# Predictions of a model fitted to DFT for possibly hypothetical materials

Calculations on a (010)-oriented orthorhombic Be2SeS surface in Pna21, no. 33 (from the bulk band edges) with ML-DFT-HSE06 yield an ionization energy of 6.73 eV. Calculations on a (010)-oriented triclinic La2As4O9 surface in P-1, no. 2 (from the bulk band edges) with ML-DFT-r2SCAN yield an ionization energy of 6.02 eV. With ML-DFT-HSE06, we obtain for a (100)-oriented monoclinic Ca2VN3 surface in C2/c, no. 15 (from the bulk band edges) an ionization energy of 3.03 eV. With ML-DFT-r2SCAN, we obtain for a (010)-oriented orthorhombic La6ScO6N3 surface in Cmcm, no. 63 (from the bulk band edges) an ionization energy of 3.59 eV. With ML-DFT-r2SCAN, we obtain for the (01-1) surface of RaTi6O13 in P-1 (from the bulk band edges) an ionization energy of 7.25 eV. Calculations on a (100)-oriented monoclinic C4H6ClAgN10 surface in P2/c, no. 13 (from the bulk band edges) with ML-r²SCAN+rVV10 yield an ionization energy of 5.69 eV. With ML-DFT-HSE06, we obtain for the (102) surface of Ga2AsP in I-42d (from the bulk band edges) an ionization energy of 5.47 eV. With ML-DFT-HSE06, we obtain for a (100)-oriented orthorhombic CdBe2Se3 surface in Cmc21, no. 36 (from the bulk band edges) an ionization energy of 6.40 eV. Calculations on a (010)-oriented monoclinic CdTi2O6 surface in C2/m, no. 12 (from the bulk band edges) with ML-DFT-HSE06 yield an ionization energy of 7.08 eV. Calculations on the (11-21) surface of CsLi3Al3Ge3Te5 in P63mc (from the bulk band edges) with ML-DFT-r2SCAN yield an ionization energy of 4.57 eV. With ML-DFT-HSE06, we obtain for the (001) surface of Sr3AlAs3 in Cmce (from the bulk band edges) an ionization energy of 3.69 eV. Calculations on a (010)-oriented orthorhombic Cs3RbHfO4 surface in Ima2, no. 46 (from the bulk band edges) with ML-DFT-HSE06 yield an ionization energy of 3.38 eV. With ML-r²SCAN+rVV10, we obtain for the (101) surface of ZnSi3P2 in I-4m2 (from the bulk band edges) an ionization energy of 5.01 eV. Calculations on a (10-1)-oriented triclinic BaCr2RuO6 surface in P-1, no. 2 (from the bulk band edges) with ML-DFT-HSE06 yield an ionization energy of 4.90 eV. Calculations on a (010)-oriented y-Y2Si2O7 surface (from the bulk band edges) with ML-DFT-r2SCAN yield an ionization energy of 5.56 eV. With ML-DFT-r2SCAN, we obtain for a (110)-oriented cubic Ba4Mo6O19 surface in I23, no. 197 (from the bulk band edges) an ionization energy of 4.40 eV. Calculations on the (110) surface of Lu2Ru2O7 in Fd-3m (from the bulk band edges) with ML-DFT-r2SCAN yield an ionization energy of 4.64 eV. With ML-DFT-HSE06, we obtain for a (010)-oriented orthorhombic Fe2SeS surface in Pmc21, no. 26 (from the bulk band edges) an ionization energy of 6.15 eV. With ML-DFT-HSE06, we obtain for a (011)-oriented triclinic Ca2TaVO6 surface in P-1, no. 2 (from the bulk band edges) an ionization energy of 4.10 eV. With ML-DFT-HSE06, we obtain for a (101)-oriented tetragonal Sr2Zn3As2O2 surface in I4/mmm, no. 139 (from the bulk band edges) an ionization energy of 4.03 eV. Calculations on a (011)-oriented orthorhombic Y2Se2S surface in Immm, no. 71 (from the bulk band edges) with ML-DFT-HSE06 yield an ionization energy of 6.22 eV. Calculations on a (010)-oriented monoclinic C7H8ClNO surface in P21/c, no. 14 (from the bulk band edges) with ML-DFT-HSE06 yield an ionization energy of 6.18 eV. With ML-DFT-HSE06, we obtain for a (114)-oriented tetragonal Al2Se3 surface in P42/m, no. 84 (from the bulk band edges) an ionization energy of 6.56 eV. With ML-DFT-HSE06, we obtain for a (11-20)-oriented trigonal Cs2PtC2 surface in P-3m1, no. 164 (from the bulk band edges) an ionization energy of 2.88 eV.